formula & symmetry & system & method & remark & result \\
\hline
MoSe2 & R3m, rhombohedral & substitutional N impurity at the Se site, in the growth that favours it most & ML-r2SCAN+rVV10 with HSE06 band edges & further charges may be stable & energy of defect formation with the Fermi level at the gap centre 1.05 eV \\
C12H12N4 & I4/mcm, tetragonal & antisite N on the H sublattice, in the growth that favours it most & ML-r2SCAN with HSE06 band edges & further charges may be stable & energy of defect formation with the Fermi level at the gap centre 0.79 eV \\
BaMgF4 & Cmc21 & O on F's site, in the growth that favours it most & ML-r2SCAN with HSE06 band edges & further charges may be stable & energy of defect formation with the Fermi level at the gap centre 1.36 eV \\
SrCu2SiSe4 & I-42m, tetragonal & interstitial H atom & an ML model of the study of a defect (r2SCAN+rVV10, against HSE06's band edges) & further charges may be stable & energy of formation of the defect with the Fermi energy at the gap centre, in the growth limit that favours it 1.22 eV \\
KInSe2 & I-42d, tetragonal & In self-interstitial, in the growth that favours it most & ML-r2SCAN+rVV10 with HSE06 band edges & further charges may be stable & energy of defect formation with the Fermi level at the gap centre 1.27 eV \\
Ra2SiSb4 & I-42d & Cr on Sb's site, in the growth that favours it most & ML-r2SCAN with HSE06 band edges & further charges may be stable & energy of defect formation with the Fermi level at the gap centre 2.11 eV \\
K4PbSnGe2 & I-4 & interstitial H & an ML model of the study of a defect (r2SCAN, against HSE06's band edges) & further charges may be stable & energy of formation of the defect with the Fermi energy at the gap centre, in the growth limit that favours it 1.12 eV \\
ZnGeP2 & I-42d & Si on P's site & an ML model of the study of a defect (r2SCAN, against HSE06's band edges) & further charges may be stable & energy of formation of the defect with the Fermi energy at the gap centre, in the growth limit that favours it 1.14 eV \\
Bi2PdZrO6 & C2, monoclinic & substitutional Sn impurity at the Bi site, in the growth that favours it most & ML-r2SCAN with HSE06 band edges & further charges may be stable & energy of defect formation with the Fermi level at the gap centre 1.74 eV \\
CdZnGe2As4 & I-4, tetragonal & antisite Ge on the Zn sublattice, in the growth that favours it most & ML-r2SCAN with HSE06 band edges & further charges may be stable & energy of defect formation with the Fermi level at the gap centre 0.75 eV \\
Sr3InN3 & P6_3/m, hexagonal & N vacancy defect, in the growth that favours it most & ML-r2SCAN with HSE06 band edges & further charges may be stable & energy of defect formation with the Fermi level at the gap centre -0.31 eV \\
Ca5Ge3O11 & P-1, triclinic & substitutional Fe impurity at the Ge site & an ML model of the study of a defect (r2SCAN, against HSE06's band edges) & further charges may be stable & energy of formation of the defect with the Fermi energy at the gap centre, in the growth limit that favours it 0.70 eV \\
Te2Se & P6_3mc, hexagonal & substitutional As impurity at the Se site, in the growth that favours it most & ML-r2SCAN+rVV10 with HSE06 band edges & further charges may be stable & energy of defect formation with the Fermi level at the gap centre 0.72 eV \\
Cd4ZnS5 & R3m, rhombohedral & substitutional Li impurity at the Zn site, in the growth that favours it most & ML-r2SCAN with HSE06 band edges & further charges may be stable & energy of defect formation with the Fermi level at the gap centre 0.10 eV \\
Ge2SiAs3 & C2/m, monoclinic & substitutional C impurity at the As site, in the growth that favours it most & ML-r2SCAN+rVV10 with HSE06 band edges & further charges may be stable & energy of defect formation with the Fermi level at the gap centre 2.26 eV \\
Rb2SrCr2O8 & R-3m, rhombohedral & O vacancy defect, in the growth that favours it most & ML-r2SCAN with HSE06 band edges & further charges may be stable & energy of defect formation with the Fermi level at the gap centre -0.27 eV \\